Estimates, from a fitted model

compound | ML-estimated energy gap [electron volts]
MnSi₀.₉Ge₀.₁N₂ | 3.47
Bi₂Sn(AsS₃)₂ | 1.11
TaCoS2 | 0.26
Ce₀.₀₅Hf₀.₉₅O₂ | 4.74
LiTb4Mg2InO10 | 4.87
BaScAgS₃ | 2.24
H₉TeC₇Cl₂ | 3.07
Hf₀.₈Zr₀.₂Mo₂O₈ | 3.32
KDyCdS₃ | 3.18
BaNa₂P₄O₁₂ | 7.22
Ce₄Mn₃Ga₂Se₁₂ | 1.41
CdN₄ | 4.12
LaZnAsO0.8S0.2 | 1.44
Cs₂KSbCl₆ | 3.19
Zn0.85Ca0.15O | 3.49
NaVI₂O₈ | 2.50